ML-hybrid DFT (HSE06) gives RbLiMnO2 in C2/m a predicted E_g^dir of 3.10 eV.